Task: estimate the ML-r²SCAN result for ZnAl2GeN4 [P-42m].
Answer: ΔE_f -0.9 eV/atom

Task: estimate the ML-r2SCAN+rVV10 with HSE06 band edges result for rhombohedral PtTe (0001) on an orthorhombic Y3TaO7 (110) substrate (remark: this method failed a lab check).
Answer: n-SBH 2.3 eV